| formula | functional | estimated first layer's gap [eV] |
|---|---|---|
| MgSe₀.₈₇₅S₀.₁₂₅/Si heterostructure on Si₀.₇₅Ge₀.₂₅(001) | ML-HSE06+SOC | 2.9 |
| GaAs/AlSb₀.₃₇₅As₀.₆₂₅ heterostructure on GaAs(001) | ML-HSE06+SOC | 1.3 |
| Si0.28125Ge0.71875/Si0.625Ge0.375 on Ge0.9Sn0.1(110) | ML-HSE06+SOC | 0.6 |
| Cd₀.₄₃₇₅Mg₀.₅₆₂₅S₀.₅Se₀.₅/Ge₀.₇₅Si₀.₂₅ heterostructure on Si(001) | ML-HSE06+SOC | 2.3 |
| GaSb/GaSb₀.₉₃₇₅As₀.₀₆₂₅ heterostructure on GaAs(001) | ML-HSE06+SOC | 0.48 |
| Ga₀.₆₂₅In₀.₃₇₅P/Ga₀.₅₆₂₅Al₀.₄₃₇₅As heterostructure on InP(110) | ML-HSE06+SOC | 1.0 |
| CdTe/Al₀.₅In₀.₅Sb heterostructure on In₀.₂₅Al₀.₇₅Sb(001) | ML-HSE06+SOC | 1.2 |
| MgTe₀.₂₅S₀.₇₅/AlSb₀.₀₆₂₅As₀.₉₃₇₅ heterostructure on InP(110) | ML-HSE06+SOC | 3.0 |
| In0.1875Al0.8125Sb/In0.6875Ga0.3125As0.5Sb0.5 on GaSb(001) | ML-HSE06+SOC | 1.3 |
| Cd₀.₉₃₇₅Zn₀.₀₆₂₅Te/CdTe heterostructure on CdTe(001) | ML-HSE06+SOC | 1.3 |
| GaAs/Cd0.1875Mg0.8125Se0.9375Te0.0625 on Zn0.1875Cd0.8125Se(001) | ML-HSE06+SOC | 0.51 |
| Hg₀.₆₂₅Zn₀.₃₇₅S₀.₈₁₂₅Te₀.₁₈₇₅/Cd₀.₁₈₇₅Zn₀.₈₁₂₅Se heterostructure on Ge(110) | ML-HSE06+SOC | 0.9 |
| ZnSe₀.₅₆₂₅S₀.₄₃₇₅/In₀.₃₇₅Al₀.₀₆₂₅Ga₀.₅₆₂₅P heterostructure on GaAs(001) | ML-HSE06+SOC | 2.5 |
| In0.3125Ga0.6875As0.6875P0.3125/InAs on InP(001) | ML-HSE06+SOC | 0.8 |
| Si/ZnS₀.₅Se₀.₄₃₇₅Te₀.₀₆₂₅ heterostructure on Ge(001) | ML-HSE06+SOC | 0.6 |
| Ga₀.₇₅In₀.₂₅P/Al₀.₅₆₂₅Ga₀.₄₃₇₅As₀.₉₃₇₅P₀.₀₆₂₅ heterostructure on GaAs(110) | ML-HSE06+SOC | 1.9 |